Estimates from a network trained on simulations (not calculations)

| formula | space group | case | method | remark | ionization potential [eV] |
|---|---|---|---|---|---|
| Ca2V4Co3Cu2O17 | R3m | (10-11) facet, from the bulk band edges | ML-DFT-HSE06 | - | 6.39 |
| KCaReO5 | P4/nmm | (110) facet, from the bulk band edges | ML-DFT-r2SCAN | - | 5.75 |
| La2Cu2O5 | Pnma | (010) facet, from the bulk band edges | ML-DFT-r2SCAN | - | 4.14 |
| KBeSbS3 | C2/c | (111) facet, from the bulk band edges | ML-DFT-HSE06 | - | 5.28 |
| Cs2TiI5Br | I4mm | (100) surface, from the bulk band edges | ML-DFT-HSE06 | - | 6.19 |
| Cs2CrF5 | Pnma | (101) facet, from the bulk band edges | ML-r²SCAN+U | - | 5.24 |
| Sr2Hf3S8 | C2/m | (20-1) surface, from the bulk band edges | ML-DFT-r2SCAN | - | 5.55 |
| NbCrF6 | P-1 | (110) facet, from the bulk band edges | ML-DFT-HSE06 | - | 5.76 |
| BaNd2CdS5 | I4/mcm | (102) facet, from the bulk band edges | ML-DFT-r2SCAN | 4f levels left out | 5.23 |
| Cr18Si5O33(CH3)5(BO3) | P3 | (11-20) facet, from the bulk band edges | ML-DFT-HSE06 | - | 6.41 |
| hafnium germanate (HfGeO4) | I4_1/amd | (100) facet, from the bulk band edges | ML-DFT-HSE06 | - | 9.15 |
| MgZrN2 | P4/nmm | (001) surface, from the bulk band edges | ML-DFT-HSE06 | - | 4.45 |
| Ag3SbF12 | P-1 | (1-10) facet, from the bulk band edges | ML-DFT-HSE06 | - | 9.34 |
| RbLi2Bi | Pmmn | (001) facet, from the bulk band edges | ML-DFT-r2SCAN | - | 1.82 |
| KCdAs | Pbca | (100) facet, from the bulk band edges | ML-DFT-r2SCAN | - | 2.33 |
| lanthanum niobate (LaNbO4) | C2/c | (110) facet, from the bulk band edges | ML-DFT-HSE06 | - | 5.94 |
| Cs2MgBr4 | Pnma | (101) facet, from the bulk band edges | ML-r²SCAN+rVV10 | - | 6.74 |
| Gd2MgNiBi2O10 | P-31m | (0001) surface, from the bulk band edges | ML-DFT-HSE06 | - | 7.42 |
| CrBF6 | P-1 | (013) facet, from the bulk band edges | ML-r²SCAN+U | - | 9.35 |
| copper metasilicate (CuSiO3) | R-3 | (11-20) facet, from the bulk band edges | ML-DFT-HSE06 | - | 9.11 |
| GeOF2 | C2/m | (110) facet, from the bulk band edges | ML-DFT-r2SCAN | - | 9.89 |
| bismuth pyrotitanate (Bi2Ti2O7) | C2/m | (001) facet, from the bulk band edges | ML-DFT-r2SCAN | - | 5.29 |
| KLi3GeO4 | P-1 | (100) facet, from the bulk band edges | ML-DFT-HSE06 | - | 5.71 |
| Pd2BrF3 | Cmcm | (100) surface, from the bulk band edges | ML-DFT-HSE06 | - | 7.20 |
| Zn3Nb2Se8 | Cm | (010) surface, from the bulk band edges | ML-DFT-HSE06 | - | 5.86 |
| Zr2O(SbO4)2 | C2/m | (20-1) surface, from the bulk band edges | ML-DFT-HSE06 | - | 8.70 |
| FrNaHgSe2 | Cmme | (010) surface, from the bulk band edges | ML-r²SCAN+rVV10 | - | 3.93 |
| CuBi6O8(SO4)2 | P-1 | (111) facet, from the bulk band edges | ML-r²SCAN+rVV10 | - | 5.94 |
| Ba3V2SnO9 | Imm2 | (011) facet, from the bulk band edges | ML-r²SCAN+U | - | 3.81 |
| InRhO4 | Cmmm | (010) facet, from the bulk band edges | ML-r²SCAN+U | - | 6.82 |
| La2(CN2)3 | C2/m | (100) facet, from the bulk band edges | ML-DFT-r2SCAN | - | 5.48 |
| Ba3O2(SO4) | Cmc2_1 | (100) facet, from the bulk band edges | ML-DFT-r2SCAN | - | 3.51 |